Estimated by a model fitted to DFT

At the surrogate HSE06 level, C on Si's site next to interstitial Co in silicon shows a charge-neutral pair binding energy of 0.08 eV. According to ML-estimated HSE06, As in place of one B atom paired with substitutional Ca on the B sublattice in bulk hexagonal BN has a neutral binding energy of 2.12 eV. At the estimated HSE06 level, Mo on Sr's site next to Y on Sr's site in tetragonal SrTiO3 shows a pair binding energy (Mo_Sr(+2) + Y_Sr(+1) → Mo_Sr–Y_Sr(+3)) of -0.04 eV. According to ML-estimated HSE06, Y on the Si sublattice adjacent to the Si-on-N substitution in β-Si3N4 has a binding energy associated with Si_N(+1) + Y_Si(-1) → Si_N–Y_Si(0) of 0.72 eV. At the estimated r2SCAN level, Ta-site C with an adjacent Ta vacancy in Ta (bcc) shows a migration barrier of 1.64 eV. At the ML-HSE06 level, one Ga atom in place of a host As atom adjacent to Fe substituting for Ga in zinc-blende GaAs [F-43m] (remark: shallow levels aren't counted) shows a transition level below conduction band (-1/-2) of 0.3 eV. According to surrogate HSE06, Nb substituting for Al paired with S replacing a N atom in wurtzite AlN [P63mc] has a binding energy associated with Nb_Al(-1) + S_N(0) → Nb_Al–S_N(-1) of 1.68 eV. At the estimated HSE06 level, a nearest-neighbor pair of I on the Te site and a Br atom occupying a Te site in zinc-blende CdTe [F-43m] shows a Fermi-level-dependent binding energy at the conduction band's bottom of -0.07 eV. At the surrogate HSE06 level, Re in place of one Si atom paired with an extra, interstitial Be atom in alpha-quartz SiO2 shows a complex binding energy with E_F at the conduction band's bottom of 1.31 eV. According to estimated HSE06, B at a Sn site next to K in place of one Sn atom in tetragonal SnO has a binding energy at E_F = the conduction band's bottom of 0.4 eV. According to estimated r2SCAN, migration of interstitial iodine in Y3Al5O12 [Ia-3d] (garnet, charge +3) has a migration barrier of 1.54 eV. At the ML-predicted HSE06 level, the As_O-Lu_Hf complex in HfO2 [Pca21] shows a binding energy of the complex formed via As_O(+3) + Lu_Hf(-1) → As_O–Lu_Hf(+2) of 0.81 eV. According to estimated HSE06, the N_O-V_O pair with charge -1 in ZnO [P63mc] (wurtzite) has a rate-limiting migration barrier of 2.79 eV. At the surrogate r2SCAN level, the interstitial As atom with charge -1 in SiC (3C) shows a hopping barrier for long-range diffusion of 1.82 eV. According to ML-predicted HSE06, the P_C-Y_C pair in C [Fd-3m] has an association energy for P_C(+1) + Y_C(0) → P_C–Y_C(+1) of -0.03 eV. At the estimated HSE06 level, the 1NN complex of a single Mg atom replacing Ca with O on the F sublattice in α-CaF2 shows a binding energy, neutral complex from neutral partners of 0.32 eV.